Machine-learning estimates, not calculations

Formula	Symmetry	System	Theory	Remark	Result
4H-SiC	-	As on C's site next to As on Si's site	ML-HSE06	shallow levels aren't counted	+2/+1 level below the conduction band minimum 0.52 eV
monoclinic HfO2	-	Li on Hf's site next to interstitial Cu	ML-predicted HSE06	-	pair binding energy for a Fermi level at the conduction band's bottom 0.27 eV
rutile SnO2	-	Co atom at an interstitial site beside Ti on the Sn site	surrogate HSE06	-	complex binding energy for total charge +2 0.34 eV
wurtzite ZnO	-	S substituting for O next to an extra Co atom between lattice sites	ML-predicted HSE06	shallow levels aren't counted	transition level above valence band (+2/+1) 1.33 eV
monoclinic ZrO2	P21/c	nearest-neighbor pair of a Zr vacancy and a Re_Zr substitution	estimated HSE06	-	binding energy associated with Re_Zr(+3) + v_Zr(-4) → Re_Zr–v_Zr(-1) 3.08 eV
α-quartz SiO2	P3221	Ag on Si's site next to Sr on Si's site	estimated HSE06	-	charge-conserving binding energy for Ag_Si(-3) + Sr_Si(-2) → Ag_Si–Sr_Si(-5) -2.08 eV
zinc-blende ZnSe	-	In atom occupying a Zn site next to a Sb_Zn substitution	surrogate HSE06	-	pair binding energy for a Fermi level at the conduction band's bottom 0.47 eV
zinc-blende SiGe	F-43m	Ge_Si substitution paired with Re at a Ge site, an ordered alloy	surrogate HSE06	shallow levels aren't counted	thermodynamic +3/+2 level above the valence band 0 eV
zinc-blende GaAs	F-43m	nearest-neighbour pair of the Ti_Ga substitutional defect and Ag on the Ga sublattice	estimated HSE06	shallow levels aren't counted	0/-1 thermodynamic level (from VBM) 0.29 eV
corundum (Al2O3)	-	Ge on Al's site next to interstitial Li	ML-predicted HSE06	-	reaction energy gain for Ge_Al(-1) + Li_i(+1) → Ge_Al–Li_i(0) 0.87 eV